Machine-learning estimates, not calculations

formula  symmetry  system  method  result
α-Al2O3  -  S on O's site next to interstitial C  surrogate HSE06  complex binding energy, S_O(+2) + C_i(+4) → S_O–C_i(+6) -1.7 eV
rhombohedral AlLaO3  R-3c  vanadium interstitial adjacent to a vacant lanthanum site  estimated hybrid DFT (HSE06)  binding energy (positive if they attract) (between neutral defects) 11.72 eV
bulk 2H-WS2  -  Mn on the W sublattice as a nearest neighbour of one Na atom in place of a host W atom  estimated HSE06  binding energy (positive if they attract) (Mn_W(0) + Na_W(-2) → Mn_W–Na_W(-2)) 1.09 eV
cuprite Cu2O  -  nearest-neighbor pair of Zn in place of one Cu atom and P replacing an O atom  surrogate HSE06  energy lowering upon pairing, P_O(-1) + Zn_Cu(+1) → P_O–Zn_Cu(0) 1.05 eV